Estimates for ideal, clean interfaces

CuAu(110)/HfSiS(001) interface by estimated r2SCAN+rVV10 -> work of interfacial separation 1.04 J/m^2
B(10-11)/hexagonal CdSe(10-10) interface by estimated r2SCAN+rVV10 -> work of interfacial separation 1.91 J/m^2
Pt2Te3(0001)/CaO(100) interface by estimated r2SCAN+rVV10 (remark: this method failed a lab check: work of separation) -> work of interfacial separation 0.4 J/m^2
Al(110)/TaO2(100) interface by estimated r2SCAN+rVV10 -> work of interfacial separation 1.52 J/m^2
film of Rh(001) on Si-terminated caesium chloride-type RuSi(111) by estimated r2SCAN+rVV10 (remark: this method has passed no lab check, and failed one on pairs that react) -> work of separation (WoS) 4.88 J/m^2
TaSb2(10-1)/CaO(100) interface by estimated r2SCAN+rVV10 (remark: this method failed a lab check: work of separation) -> work of interfacial separation 0.47 J/m^2
TiSi2(001) (Cmcm)/Bi2TeO6(110) interface by estimated r2SCAN+rVV10 (remark: this method failed a lab check: work of separation) -> work of interfacial separation 2.48 J/m^2
I41/amd Zr9S2(101) on R-3m Sr2NI(10-14) by estimated r2SCAN+rVV10 (remark: this method failed a lab check: work of separation) -> work of interfacial separation 1.37 J/m^2
IrSi(011)/NdGa2(0001) interface by estimated r2SCAN+rVV10 -> work of interfacial separation 3.14 J/m^2
NiMnSb(100)/CsBr(110) interface by estimated r2SCAN+rVV10 (remark: this method failed a lab check: work of separation) -> work of interfacial separation 0.63 J/m^2
Co2MnSn(111)/BaF2(111) interface by estimated r2SCAN+rVV10 (remark: this method failed a lab check: work of separation) -> work of interfacial separation 1.16 J/m^2
Ccce AuSn4(010) on I4/mcm V5Si3(110) by estimated r2SCAN+rVV10 -> work of interfacial separation 2.55 J/m^2
Fm-3m CaF2(110) on Pm-3m K3OI(100) by estimated r2SCAN+rVV10 -> work of interfacial separation 0.92 J/m^2
P31c Si3N4(10-10) on Cmcm Sr2Ta2O7(010) by estimated r2SCAN+rVV10 -> work of interfacial separation 1.86 J/m^2
I4/mcm Ba3SiO5(001) on Fm-3m SrO(100) by estimated r2SCAN+rVV10 -> work of interfacial separation 0.66 J/m^2
P63/mmc Ti2AlC(0001) on P42/mnm RuO2(100) by estimated r2SCAN+rVV10 -> work of interfacial separation 5.5 J/m^2
Pnma YAlO3(001) on F-43m ScNiBi(110) by estimated r2SCAN+rVV10 -> work of interfacial separation 1.21 J/m^2
AlTi4N3(0001)/Pt2Ge(10-11) interface by estimated r2SCAN+rVV10 -> work of interfacial separation 5.08 J/m^2
Rh(111)/BaO2(001) interface by estimated r2SCAN+rVV10 (remark: this method failed a lab check: work of separation) -> work of interfacial separation 0.95 J/m^2
TaNi3(010)/Ru(0001) interface by estimated r2SCAN+rVV10 -> work of interfacial separation 5.01 J/m^2
MoSe2(0001)/AuBr(001) interface by estimated r2SCAN+rVV10 -> work of interfacial separation 0.23 J/m^2
C2/m Ni3Sn4(100) on Fm-3m Rh2P(110) by estimated r2SCAN+rVV10 -> work of interfacial separation 2.74 J/m^2
P4/mmm CoPt(100) on I4/m Zr5Te4(110) by estimated r2SCAN+rVV10 -> work of interfacial separation 2.52 J/m^2
β-Co(110)/Ba3SiO5(001) interface by estimated r2SCAN+rVV10 (remark: this method failed a lab check: work of separation) -> work of interfacial separation 1.32 J/m^2
BaZrO3(100)/SrF2(110) interface by estimated r2SCAN+rVV10 -> work of interfacial separation 1.01 J/m^2
NdSe(100)/Ba2ZnAs2(010) interface by estimated r2SCAN+rVV10 (remark: this method failed a lab check: work of separation) -> work of interfacial separation 0.59 J/m^2
Re(0001) on TiN(001) (rock salt structure) by estimated r2SCAN+rVV10 (remark: this method has passed no lab check, and failed one on pairs that react) -> work of separation (WoS) 2.41 J/m^2
film of Sb(0001) on rutile-type ZnF2(100) by estimated r2SCAN+rVV10 (remark: this method has passed no lab check, and failed one on pairs that react) -> work of separation (WoS) 0.27 J/m^2
Nb2B3(010)/Ga(001) interface by estimated r2SCAN+rVV10 -> work of interfacial separation 3.43 J/m^2
Fe3Al2Si4(010)/Pd2B(101) interface by estimated r2SCAN+rVV10 -> work of interfacial separation 3.02 J/m^2
YSe(100)/ZrSiO4(110) interface by estimated r2SCAN+rVV10 (remark: this method failed a lab check: work of separation) -> work of interfacial separation 0.85 J/m^2
Fd-3m YRh2(100) on Fm-3m LaS(100) by estimated r2SCAN+rVV10 -> work of interfacial separation 1.99 J/m^2